# Estimates from a network trained on simulations for materials that may not exist (not first-principles results)

Task: estimate the ML-r²SCAN with hybrid band edges result for amorphous Ho2O3 on SiGe (remark: a learned potential made the glass; this method failed a lab check; 4f levels left out).
Answer: electron barrier 1.87 eV

Q: What does ML-r²SCAN with hybrid band edges give for a-ErLuO3 on 4H-SiC (remark: a learned potential made the glass; this method failed a lab check; 4f levels left out)?
A: The electron barrier is -0.08 eV.

Q: What does ML-r²SCAN with hybrid band edges give for a-Dy2Sr2O5 on GaN (remark: a learned potential made the glass; this method failed a lab check; 4f levels left out)?
A: The electron barrier is 1.29 eV.

Q: What does ML-r²SCAN with hybrid band edges give for a-Al0.9Sc0.1O1.5 on 4H-SiC (remark: a learned potential made the glass; this method failed a lab check)?
A: The electron barrier is 1.07 eV.

Task: estimate the ML-r²SCAN with hybrid band edges result for a-Al0.6Zr0.4O1.7 on AlGaAs2 (remark: a learned potential made the glass; this method failed a lab check).
Answer: electron barrier 1.29 eV

Task: estimate the ML-r²SCAN with hybrid band edges result for amorphous BDyO3 on SiGe3 (remark: a learned potential made the glass; this method failed a lab check; 4f levels left out).
Answer: electron barrier 3.09 eV

Q: What does ML-r²SCAN with hybrid band edges give for a-YPrO3 on AlGaAs2 (remark: a learned potential made the glass; this method failed a lab check; 4f levels left out)?
A: The electron barrier is 1.14 eV.

Q: What does ML-r²SCAN with hybrid band edges give for amorphous Sm0.6Ta0.4O1.9 on Ge (remark: a learned potential made the glass; this method failed a lab check; 4f levels left out)?
A: The electron barrier is 2.44 eV.

Task: estimate the ML-r²SCAN with hybrid band edges result for a-PSbO5 on InP (remark: a learned potential made the glass; this method failed a lab check).
Answer: electron barrier 1.68 eV

Q: What does ML-r²SCAN with hybrid band edges give for a-Zr0.6Al0.4O1.8 on 1L WSe2 (remark: a learned potential made the glass; this method failed a lab check)?
A: The electron barrier is 1.25 eV.

Task: estimate the ML-r²SCAN with hybrid band edges result for a-Si0.6Al0.4O1.8 on 1L WS2 (remark: a learned potential made the glass; this method failed a lab check).
Answer: electron barrier 2.34 eV

Task: estimate the ML-r²SCAN with hybrid band edges result for a-GeO1.71N0.19 on 4H-SiC (remark: a learned potential made the glass; this method failed a lab check).
Answer: electron barrier -0.15 eV

Q: What does ML-r²SCAN with hybrid band edges give for a-NbO2 on GaP (remark: a learned potential made the glass; this method failed a lab check)?
A: The electron barrier is 0.05 eV.

Task: estimate the ML-r²SCAN with hybrid band edges result for a-Al0.7Ba0.3O0.82N0.35 on 4H-SiC (remark: a learned potential made the glass; this method failed a lab check).
Answer: electron barrier 0.44 eV

Q: What does ML-r²SCAN with hybrid band edges give for a-Hf0.7Zr0.3O2 on Si (remark: a learned potential made the glass; this method failed a lab check)?
A: The electron barrier is 1.36 eV.

Q: What does ML-r²SCAN with hybrid band edges give for a-Hf0.8B0.2O1.9 on InAlAs2 (remark: a learned potential made the glass; this method failed a lab check)?
A: The electron barrier is 1.99 eV.

Q: What does ML-r²SCAN with hybrid band edges give for amorphous Si0.6Mg0.4O1.16N0.29 on GaN (remark: a learned potential made the glass; this method failed a lab check)?
A: The electron barrier is 2.83 eV.

Task: estimate the ML-r²SCAN with hybrid band edges result for a-B0.6Sc0.4O1.5 on Si (remark: a learned potential made the glass; this method failed a lab check).
Answer: electron barrier 2.27 eV

Q: What does ML-r²SCAN with hybrid band edges give for a-B0.8Mg0.2O1.2N0.13 on 1L MoTe2 (remark: a learned potential made the glass; this method failed a lab check)?
A: The electron barrier is 2.68 eV.

Q: What does ML-r²SCAN with hybrid band edges give for amorphous Al0.9Pa0.1O1.6 on 4H-SiC (remark: a learned potential made the glass; this method failed a lab check)?
A: The electron barrier is 1.01 eV.

Q: What does ML-r²SCAN with hybrid band edges give for amorphous NbHoO4 on GaN (remark: a learned potential made the glass; this method failed a lab check; 4f levels left out)?
A: The electron barrier is 1.08 eV.

Q: What does ML-r²SCAN with hybrid band edges give for a-Mg0.7Ta0.3O1.45 on 4H-SiC (remark: a learned potential made the glass; this method failed a lab check)?
A: The electron barrier is 0.51 eV.

Task: estimate the ML-r²SCAN with hybrid band edges result for a-Si0.7Y0.3O1.85 on GaN (remark: a learned potential made the glass; this method failed a lab check).
Answer: electron barrier 3.28 eV

Q: What does ML-r²SCAN with hybrid band edges give for a-Nd0.7Al0.3O1.5 on Si (remark: a learned potential made the glass; this method failed a lab check; 4f levels left out)?
A: The electron barrier is 1.89 eV.

Task: estimate the ML-r²SCAN with hybrid band edges result for amorphous Al0.5Y0.5O1.29N0.14 on GaP (remark: a learned potential made the glass; this method failed a lab check).
Answer: electron barrier 1.44 eV

Q: What does ML-r²SCAN with hybrid band edges give for a-Lu0.7Si0.3O1.65 on SiGe (remark: a learned potential made the glass; this method failed a lab check)?
A: The electron barrier is 2.51 eV.

Task: estimate the ML-r²SCAN with hybrid band edges result for amorphous Sc0.8Al0.2O1.29N0.14 on 3C-SiC (remark: a learned potential made the glass; this method failed a lab check).
Answer: electron barrier 2.39 eV

Q: What does ML-r²SCAN with hybrid band edges give for a-Be0.6Ge0.4O1.2N0.13 on 1L WSe2 (remark: a learned potential made the glass; this method failed a lab check)?
A: The electron barrier is 0.79 eV.

Task: estimate the ML-r²SCAN with hybrid band edges result for amorphous In0.7Ti0.3O1N0.43 on Si (remark: a learned potential made the glass; this method failed a lab check).
Answer: electron barrier -0.74 eV

Task: estimate the ML-r²SCAN with hybrid band edges result for a-La0.7Hf0.3O1.41P0.16 on 4H-SiC (remark: a learned potential made the glass; this method failed a lab check).
Answer: electron barrier 0.49 eV

Task: estimate the ML-r²SCAN with hybrid band edges result for a-Hf0.6Sc0.4O1.31N0.33 on Ge (remark: a learned potential made the glass; this method failed a lab check).
Answer: electron barrier 2.18 eV

Task: estimate the ML-r²SCAN with hybrid band edges result for amorphous Mg2B2O5 on 4H-SiC (remark: a learned potential made the glass; this method failed a lab check).
Answer: electron barrier 1.59 eV